amorphous Se53Sc47 oxynitride with 34% N by ML-r²SCAN (remark: a learned potential made the glass) → ΔE_form -1.9 eV atom⁻¹
amorphous Se62Cr32Al6 oxynitride with 19% N by ML-r²SCAN (remark: a learned potential made the glass) → ΔE_form -1.7 eV atom⁻¹
amorphous Si56Sc24Mg11Al9 oxynitride with 31% N by ML-r²SCAN (remark: a learned potential made the glass) → ΔE_form -2.5 eV atom⁻¹
amorphous Al38Mg32La30 oxide by ML-r²SCAN (remark: a learned potential made the glass) → ΔE_form -3.2 eV atom⁻¹
amorphous Sb28Ga7As12Te45Se8 by ML-r2SCAN+D3 (remark: a learned potential made the glass) → ΔE_form -0.1 eV atom⁻¹
amorphous ScAlOxNy (Sc:Al = 58:42, O:N = 78:22) by ML-r²SCAN (remark: a learned potential made the glass) → ΔE_form -2.9 eV atom⁻¹
amorphous Ta25Ge16S59 by ML-r2SCAN+D3 (remark: a learned potential made the glass) → ΔE_form -0.9 eV atom⁻¹
amorphous Ge30Si5Se65 by ML-r2SCAN+D3 (remark: a learned potential made the glass) → ΔE_form -0.2 eV atom⁻¹
amorphous Mg0.57Al0.37Sc0.06O1.215 by ML-r²SCAN (remark: a learned potential made the glass) → ΔE_form -3.0 eV atom⁻¹
amorphous Mg0.46Al0.41Si0.13O1.335 by ML-r²SCAN (remark: a learned potential made the glass) → ΔE_form -3.0 eV atom⁻¹
amorphous As88Al12 oxynitride with 24% N by ML-r²SCAN (remark: a learned potential made the glass) → ΔE_form -1.6 eV atom⁻¹
amorphous Si51Ti41Ta8 oxynitride with 14% N by ML-r²SCAN (remark: a learned potential made the glass) → ΔE_form -2.6 eV atom⁻¹
amorphous Pt50Al35Si15 oxide by ML-r²SCAN (remark: a learned potential made the glass) → ΔE_form -2.3 eV atom⁻¹
amorphous As0.05Sb0.22Se0.73 by ML-r2SCAN+D3 (remark: a learned potential made the glass) → ΔE_form -0.1 eV atom⁻¹
amorphous LaSiOxNy (La:Si = 56:44, O:N = 86:14) by ML-r²SCAN (remark: a learned potential made the glass) → ΔE_form -3.1 eV atom⁻¹
amorphous As0.17Sb0.17Se0.14S0.52 by ML-r2SCAN+D3 (remark: a learned potential made the glass) → ΔE_form -0.1 eV atom⁻¹
amorphous Si0.83Al0.1Y0.07O1.915 by ML-r²SCAN (remark: a learned potential made the glass) → ΔE_form -3.0 eV atom⁻¹
amorphous Si0.49Ti0.37Al0.14O1.93 by ML-r²SCAN (remark: a learned potential made the glass) → ΔE_form -3.0 eV atom⁻¹
amorphous Sb60Ta40 oxynitride with 29% N by ML-r²SCAN (remark: a learned potential made the glass) → ΔE_form -1.7 eV atom⁻¹
amorphous Sb0.62Te0.38 by ML-r2SCAN+D3 (remark: a learned potential made the glass) → ΔE_form 0.0 eV atom⁻¹
amorphous SiYTiOxNy (Si:Y:Ti = 58:30:12, O:N = 63:37) by ML-r²SCAN (remark: a learned potential made the glass) → ΔE_form -2.5 eV atom⁻¹
amorphous Si0.83Ti0.11Sc0.06O1.97 by ML-r²SCAN (remark: a learned potential made the glass) → ΔE_form -3.0 eV atom⁻¹
amorphous Ge0.07Si0.21As0.15S0.57 by ML-r2SCAN+D3 (remark: a learned potential made the glass) → ΔE_form -0.4 eV atom⁻¹
amorphous Ga0.2Sb0.13S0.67 by ML-r2SCAN+D3 (remark: a learned potential made the glass) → ΔE_form -0.4 eV atom⁻¹